ML-LDA gives a neutral Hf vacancy in Hf2Sc4GaNi [P4/mmm] (Hf-rich) an E_form of 1.78 eV.
ML-HSE06 predicts that Zr on Bi's site in Sr3BiN [Pm-3m] (remark: further charges may be stable) has an ε(+1/0) − Ev of 0.38 eV.
ML-r2SCAN+rVV10 with HSE06 band edges gives Cl on S's site in PdGeS3 [C2/m] (remark: further charges may be stable) an ε(+1/0) − Ev of 1.81 eV.
ML-r2SCAN predicts that Ti5CoIn3 [P63/mcm] has a predicted electronic band gap of 0.00 eV.